compound, space group, theory, clamped-ion dielectric permittivity ε(∞)
Al2SrSe2Te2, "Cccm, orthorhombic", ML-HSE06, 5.64
Nb2SmNd3Na2O12, "P2_1/c, monoclinic", ML-r²SCAN and HSE06, 4.04